All results below come from a machine-learned surrogate that estimates what the named method would give; none is a calculation or measurement. Some random noise has been added.

The binding energy (neutral defects, positive = bound) obtained with surrogate DFT-HSE06 for a La dopant on a Ge site neighboring a Hf dopant on a Si site (La_Ge–Hf_Si) in zinc-blende Si0.5Ge0.5 (ordered alloy structure) is 2.4 eV.
Here the incremental interstitial binding energy for one vanadium atom in an interstitial position bound to a monovacancy with three Te substituted in its first shell in diamond cubic Si (Fd-3m) (remark: all defects neutral) is given by surrogate DFT-HSE06 as about 1.13 eV.
According to surrogate DFT-HSE06, the E_b for neutral defects (energy cost of separating the pair) for interstitial Co next to interstitial H in wurtzite GaN (P63mc) equals 2.0 eV.
Question: For a vacancy of Si next to vanadium on Ge's site in zinc-blende SiGe (F-43m, an ordered alloy), what is the complex binding energy for neutral defects (energy cost of separating the pair) in surrogate DFT-HSE06? Answer: 2.5 eV.
The surrogate DFT-HSE06 data give the pair binding energy (energy cost of separating the pair) for neutral pair from neutral constituents for substitutional Mg paired with substitutional Zn in α-germanium as 0.7 eV.
Within the surrogate DFT-HSE06 approximation, the binding energy (positive if they attract) (between neutral defects) for the antimony–hydrogen complex (SbGa–HO) in monoclinic Ga2O3 takes the value about 1.3 eV.
The value we adopt for the surrogate DFT-HSE06 binding energy of the added interstitial of the complex formed when a single Ag interstitial joins the dopant-decorated vacancy Be4V in diamond-cubic germanium (remark: all defects neutral) is about 3.0 eV.
When Hf at an interstitial site next to a Sn-for-Al substitution (Hf_i–Sn_Al) in theta-aluminum oxide is treated with surrogate DFT-HSE06, the binding energy (positive if they attract) (between neutral defects) is 1.1 eV.
